Estimates, from a fitted model

# ML-estimated band-gap energy [electronvolts]; ML-estimated Debye temperature [K]; ML-estimated thermal conductivity [W/(cm K)]; ML-estimated Young's modulus [GPa]; ML-estimated polycrystalline shear modulus [GPa]
strontium niobium sulfide (Sr3Nb2S9): 1.85 270 0.0087 59 24
SmLuO3: 5.45 400 0.0230 197 79
LaZnPO0.95Se0.05: 1.67 360 0.0291 115 47
rubidium silver bismuth oxide (Rb4Ag3Bi9O17): 2.48 200 0.0080 54 21
Ba7Se15Si5: 3.08 190 0.0098 42.0 16
BiI0.39Br0.61: 0.17 110 0.0060 19.9 7.6
silver indium iodide (AgIn2I7): 2.62 100 0.00389 15.6 5.9
BaSi0.04Ag2Ge0.96SeS3: 1.93 200 0.00465 44.5 17
Y4Ga0.9In0.1PS9: 2.37 320 0.0113 82 32
CuSnGeS4: 1.35 250 0.0111 49.0 20
Ca2Ge0.6Sn0.4 [No. 62]: 0.90 290 0.0105 51 21
Mn10Ge16(Sc2O17)3: 3.57 470 0.0339 134 53
aluminum silver oxide (AlAgO3): 2.10 510 0.092 192 73
CP4: 1.26 330 0.129 43.4 18
cesium vanadium silver selenide (Cs2VAgSe4): 1.41 130 0.0056 18.7 7.3
BiS0.77Se0.23I: 1.42 130 0.0062 30.9 12
Na2Sm2B2TeO10: 3.95 440 0.0177 117 46
MgZn3In6Se13: 1.93 210 0.0229 48.6 19
Bi3Br0.1I0.9O4: 2.45 190 0.0095 57 23
Tl3PtBr5: 1.72 110 0.00374 20.2 7.8
Sr1.99Ba0.01ZnS3: 3.35 300 0.0160 77 30
lead titanium hafnium oxide (PbTi0.32Hf0.68O3): 3.68 300 0.0140 125 48
BiOBr0.3I0.7 [No. 129]: 1.80 150 0.0088 52 21
potassium lanthanum copper oxide (KLa2CuO4): 3.19 320 0.0232 93 35